Every entry in this file is a machine-learned estimate of what the listed functional would return, not a calculated or measured result. Some random noise has been added.

The interfacial segregation energy (energy at the preferred interface site, taking the semiconductor interior as zero) that surrogate DFT-r2SCAN assigns to the Cu3Se2 (relaxed from COD 9009856)/Si(110) heterointerface hosting substitutional As on the Si site (remark: an idealized interface) is about -0.5 eV.
The value we adopt for the surrogate DFT-HSE06 binding energy (isolated defects minus complex) for neutral pair from neutral constituents of the Ru–Pt complex (Ru_{Si}–Pt_{i}) in elemental silicon-I is about 1.3 eV.
In surrogate DFT-HSE06, the binding energy E_b for neutral pair from neutral constituents (energy released on pairing) associated with an As–Li defect pair (As_O–Li_Hf) in monoclinic hafnium(IV) oxide is 5.1 eV.
Here the interface segregation energy (lowest-energy interface site minus semiconductor bulk site) for a single Al interstitial where Mo meets SiGe(110) (remark: an idealized interface) is given by surrogate DFT-r2SCAN as -2.87 eV.
For the relaxed separation work of Ga2O3(100) (β-gallia type) coated with Pt(111), with 7.6e14 S atoms per square centimetre at the boundary (remark: this method failed a lab check: a work of adhesion's change between two substrates), surrogate r2SCAN+rVV10 yields 0.5 J/m^2.
When an interstitial W atom in the interfacial region of Ag/SiGe(100) (remark: an idealized interface) is treated with surrogate DFT-r2SCAN, the segregation energy per dopant atom is about -0.39 eV.
Method: surrogate DFT-HSE06; property: Eb (neutral defects, positive = bound); structure: the sulfur-strontium pair (S(O)–Sr(Al)) in corundum (Al2O3); value: 0.8 eV.
Estimated binding energy Eb for neutral pair from neutral constituents (> 0 is attractive) for the Al_i–H_i center in zincblende SiGe (No. 216, ordered alloy structure) (surrogate DFT-HSE06): about 1.8 eV.
The surrogate r2SCAN+rVV10 relaxed interfacial work of separation for Pd(111)/A-type sesquioxide-type La2O3(0001) with 9.4 atoms/nm² of B between film and substrate (remark: this method failed a lab check: a work of adhesion's change between two substrates) is 1.6 J/m^2.
Surrogate DFT-r2SCAN | an interstitial Ni atom placed at the Os-on-Si(111) interface (remark: an idealized interface) | interfacial dopant segregation energy | -2.1 eV
Applied to Al on a host lattice site located at the Si(111)/TiPt3 boundary (remark: an idealized interface), surrogate DFT-r2SCAN gives the interfacial dopant segregation energy as about -1.9 eV.
Based on surrogate DFT-r2SCAN, the relaxed work of adhesion for the Pd(111)-on-ζ-Fe2N-type Mo2C(101) interface carrying B at a coverage of 0.14 ML (remark: not checked against measurements) is estimated at 3.6 J/m^2.
In the case of rock salt-type TiN(110) covered first with Mn at a dose of 1.4e15 cm^-2 and then with Pd(111) (remark: this method has passed no lab check, and failed one on pairs that react), the impurity-modified work of separation from surrogate r2SCAN+rVV10 is 4.5 J/m^2.
According to surrogate DFT-r2SCAN, the bulk-to-interface segregation energy for the amorphous Lu0.8Nb0.2O1.7/Ge(100) interface with substitutional Zn on the Ge site (remark: an idealized interface; a learned potential made the glass) equals about -0.57 eV.
Based on surrogate DFT-HSE06, the pairing energy for neutral defects (isolated defects minus complex) for La on Si's site next to Se on C's site in 3C-SiC (F-43m) is estimated at 1.8 eV.
Based on surrogate DFT-HSE06, the binding energy (neutral defects, positive if bound) for Si-site Nb paired with Si-site vanadium in 3C-SiC (F-43m) is estimated at about 0.9 eV.
For substitutional Zn on the Ge site where ZrRu meets Ge(111) (remark: an idealized interface), the surrogate DFT-r2SCAN minimum segregation energy (interface minus semiconductor interior, at the most favourable site) is about -0.65 eV.
Within surrogate DFT-r2SCAN, the relaxed work of adhesion for the Ir(111)-on-HfO2(111) (baddeleyite type) interface carrying 2/3 ML of O (remark: not checked against measurements) comes to 0.1 J/m^2.
